Surrogate-model predictions

Within surrogate r²SCAN+rVV10, a P6₃/mmc zinc(0001)/P6₃/mmc Ti₂GaN(0001) stack is found to have an ideal work of separation of 3.36 J/m2.
a P4̄m2 CdZnTe₂(100) [zincblende (110)]/I4/mmm Ba₂ZnN₂(110) stack was studied in surrogate r²SCAN+rVV10, where its ideal work of separation equals 0.72 J/m2.